Crystal & Theory & Remark & Estimated optical band gap (Tauc) [eV] \\
\hline
amorphous Cu83Ta10Te7 oxide & ML-r²SCAN with HSE06's shift & a learned potential made the glass; this method failed a lab check & 3.49 \\
melt-quenched amorphous Al$_2$O$_3$/P$_2$O$_5$-doped SiO$_2$ (11.2 mol% Al$_2$O$_3$ and 7.1 mol% P$_2$O$_5$) & ML-r²SCAN with HSE06's shift & a learned potential made the glass; this method failed a lab check & 7.25 \\
melt-quenched amorphous Al$_2$O$_3$-HfO$_2$-Y$_2$O$_3$ (38.7 mol% Al$_2$O$_3$ and 7.3 mol% Y$_2$O$_3$, balance HfO$_2$) & ML-r²SCAN with HSE06's shift & a learned potential made the glass; this method failed a lab check & 5.80 \\
melt-quenched amorphous Nb$_2$O$_5$-doped Y$_2$O$_3$ (8 mol% Nb$_2$O$_5$) & ML-r²SCAN with HSE06's shift & a learned potential made the glass; this method failed a lab check & 4.66 \\
amorphous Al70Ti15Hf15 oxide & ML-r²SCAN with HSE06's shift & a learned potential made the glass; this method failed a lab check & 4.38 \\
melt-quenched amorphous S$_{66}$Ga$_{34}$ & ML-r²SCAN with HSE06's shift & a learned potential made the glass; this method failed a lab check & 2.49 \\
melt-quenched amorphous Si$_{0.55}$Te$_{0.45}$O$_{0.94}$N$_{0.71}$ & ML-r²SCAN with HSE06's shift & a learned potential made the glass; this method failed a lab check & 2.92 \\
amorphous Ti74Nb18Ga5Zr3 oxide & ML-r²SCAN with HSE06's shift & a learned potential made the glass; this method failed a lab check & 4.05 \\
amorphous B40Hf37Ti23 oxide & ML-r²SCAN with HSE06's shift & a learned potential made the glass; this method failed a lab check & 4.36 \\
melt-quenched amorphous Sb$_{54}$Si$_{18}$Se$_{18}$Te$_{10}$ & ML-r²SCAN with HSE06's shift & a learned potential made the glass; this method failed a lab check & 0.41 \\
melt-quenched amorphous Al$_2$O$_3$-HfO$_2$-SrO (36.6 mol% HfO$_2$ and 10.7 mol% SrO, balance Al$_2$O$_3$) & ML-r²SCAN with HSE06's shift & a learned potential made the glass; this method failed a lab check & 5.86 \\
melt-quenched amorphous Ge$_{45}$S$_{40}$Bi$_{15}$ & ML-r²SCAN with HSE06's shift & a learned potential made the glass; this method failed a lab check & 0.63 \\
melt-quenched amorphous ZnO-doped ZrO$_2$ (5 mol% ZnO) & ML-r²SCAN with HSE06's shift & a learned potential made the glass; this method failed a lab check & 5.05 \\
melt-quenched amorphous Se$_{53}$Te$_{32}$As$_{15}$ & ML-r²SCAN with HSE06's shift & a learned potential made the glass; this method failed a lab check & 0.91 \\
melt-quenched amorphous La$_{0.58}$Zr$_{0.42}$O$_{0.93}$N$_{0.52}$ & ML-r²SCAN with HSE06's shift & a learned potential made the glass; this method failed a lab check & 3.16 \\
melt-quenched amorphous Ta$_2$O$_5$-ZnO (38.7 mol% ZnO, balance Ta$_2$O$_5$) & ML-r²SCAN with HSE06's shift & a learned potential made the glass; this method failed a lab check & 4.70 \\